Estimated by a model fitted to DFT

We ran estimated HSE06 on a vanadium interstitial defect complexed with a Ca substitutional in diamond cubic Si in Fd-3m and found that its binding energy (positive if they attract) (Ca_Si(-2) + vanadium_i(+1) → Ca_Si–vanadium_i(-1)) is 1.48 eV.

When the Cu–C complex (Cu_{i}–C_{Al}) in α-Al2O3 is calculated with ML-HSE06, the binding energy (positive if they attract) (between neutral defects) is 5.49 eV.

We ran ML-predicted HSE06 on the H–Mg complex (H_{i}–Mg_{Hf}) in ordered Hf0.5Zr0.5O2 in Pc (an ordered alloy) and found that its binding energy (positive if they attract) (Mg_Hf(-2) + H_i(-1) → Mg_Hf–H_i(-3)) is -0.03 eV.

We ran surrogate r2SCAN on vacancy-assisted diffusion of substitutional Ge on Zn sites in zinc-blende ZnSe (neutral charge state) and found that its migration barrier is 1.81 eV.

When the W–Li complex (W_{Ga}–Li_{Ga}) in monoclinic Ga2O3 is calculated with ML-HSE06, the binding energy (positive if they attract) (Li_Ga(-1) + W_Ga(+3) → Li_Ga–W_Ga(+2)) is 1.71 eV.

We ran ML-estimated HSE06 on the F–Y complex (F_{i}–Y_{Ge}) in α-quartz GeO2 in P3_121 and found that its binding energy (positive if they attract) (between neutral defects) is 1.52 eV.

When the Cl–Mg complex (Cl_{i}–Mg_{La}) in A-type La2O3 is calculated with ML-estimated HSE06 (remark: shallow levels aren't counted), the transition level above valence band (+1/0) is 0.95 eV.

When the N–Se complex (N_{i}–Se_{S}) in zinc-blende ZnS is calculated with ML-HSE06, the binding energy (positive if they attract) (Fermi level at the valence band's top) is -0.09 eV.

We ran ML-HSE06 on the Zr–Sr complex (Zr_{In}–Sr_{In}) in c-In2O3 and found that its binding energy (positive if they attract) (Sr_In(0) + Zr_In(+1) → Sr_In–Zr_In(+1)) is 0.27 eV.

We ran ML-HSE06 on the Sn–Ga complex (Sn_{Zn}–Ga_{Zn}) in B4 ZnO and found that its binding energy (positive if they attract) (Fermi level at mid-gap) is -0.85 eV.

When a lanthanum divacancy (Vac_{La}–Vac_{La}) in rhombohedral AlLaO3 in R-3c is calculated with ML-HSE06 (remark: shallow levels aren't counted), the transition level above valence band (-4/-5) is 1.52 eV.

We ran ML-estimated r2SCAN on diffusion of interstitial I in ordered zinc-blende In0.5Ga0.5As (1+ charge state) and found that its migration barrier is 0.79 eV.

We ran estimated HSE06 on the Zn–Cl complex (Zn_{Al}–Cl_{N}) in w-AlN and found that its binding energy (positive if they attract) (between neutral defects) is 5.15 eV.

We ran ML-estimated HSE06 on the Cu–Ti complex (Cu_{i}–Ti_{Hf}) in m-HfO2 and found that its binding energy (positive if they attract) (Ti_Hf(-1) + Cu_i(-1) → Ti_Hf–Cu_i(-2)) is 0.27 eV.

We ran estimated HSE06 on the Sn–Mg complex (Sn_{Si}–Mg_{Si}) in sinoite (Si2N2O) (remark: shallow levels aren't counted) and found that its transition level above valence band (+1/0) is 0.43 eV.

We ran surrogate HSE06 on the Mg–K complex (Mg_{Sn}–K_{Sn}) in romarchite (SnO) (remark: shallow levels aren't counted) and found that its transition level below conduction band (0/-1) is 0.46 eV.

When the vacancy–As complex (Vac_{O}–As_{O}) in α-quartz SiO2 is calculated with ML-estimated HSE06, the binding energy (positive if they attract) (As_O(+2) + v_O(+2) → As_O–v_O(+4)) is -1.14 eV.

We ran estimated HSE06 on Sr on B's site next to interstitial Li in BN in F-43m and found that its binding energy (positive if they attract) (Sr_B(-1) + Li_i(+1) → Sr_B–Li_i(0)) is 1.73 eV.

We ran ML-r2SCAN on As migration by the vacancy mechanism in TiSi2 in Fddd (C54, on Ti's site, paired with a vacancy of Ti) and found that its migration barrier is 3.61 eV.

We ran ML-HSE06 on the vacancy–Re complex (Vac_{Ga}–Re_{Ga}) in wurtzite GaN in P6_3mc (remark: shallow levels aren't counted) and found that its transition level above valence band (-1/-2) is 2.84 eV.

We ran estimated HSE06 on the C–Ta complex (C_{i}–Ta_{Zr}) in monoclinic ZrO2 (remark: shallow levels aren't counted) and found that its transition level below conduction band (-1/-2) is 0.25 eV.

We ran surrogate HSE06 on Ga on P's site next to interstitial Na in zinc-blende InP in F-43m and found that its binding energy (positive if they attract) (Ga_P(0) + Na_i(+1) → Ga_P–Na_i(+1)) is 0.28 eV.

When the N–P complex (N_{i}–P_{S}) in molybdenite (MoS2) in P6_3/mmc is calculated with estimated HSE06, the binding energy (positive if they attract) (P_S(-1) + N_i(+1) → P_S–N_i(0)) is 1.36 eV.

We ran surrogate HSE06 on the Co–C complex (Co_{i}–C_{O}) in rutile SnO2 and found that its binding energy (positive if they attract) (C_O(+2) + Co_i(+1) → C_O–Co_i(+3)) is -0.09 eV.